Surrogate-model predictions for real and hypothetical materials:

LiCuO$_2$ (No. 12) by ML-r2SCAN+rVV10 → bulk modulus 91 GPa
olivine-type Mn$_2$GeTe$_4$ by ML-r2SCAN+rVV10 → bulk modulus 41 GPa
ordered RuSb$_{1.5}$As$_{0.5}$ (No. 6) by ML-r2SCAN meta-GGA → bulk modulus 130 GPa
LaPd$_2$CuSi$_2$ (No. 65) by ML-r2SCAN meta-GGA → bulk modulus 134 GPa
Ta$_9$TiN$_2$ (No. 187) by ML-r2SCAN meta-GGA → bulk modulus 226 GPa
HgMg$_6$In$_2$S$_9$Cl$_2$ (No. 44) by ML-r2SCAN+rVV10 → bulk modulus 56 GPa
Ca$_3$MgAl (No. 63) by ML-DFT (PBEsol) → bulk modulus 27 GPa
Mn$_2$IrPd$_2$Be (No. 6) by ML-r2SCAN meta-GGA → bulk modulus 166 GPa
RhBS (Cmcm) by ML-r2SCAN+rVV10 → bulk modulus 86 GPa
Ti4ZnAl3 (P4/mmm) by ML-r2SCAN meta-GGA → bulk modulus 118 GPa
ScMnPS (P3m1) by ML-r2SCAN meta-GGA → bulk modulus 76 GPa
Be$_9$Al$_4$Fe$_3$Ni$_4$Pt$_{12}$ (No. 187) by ML-r2SCAN meta-GGA → bulk modulus 200 GPa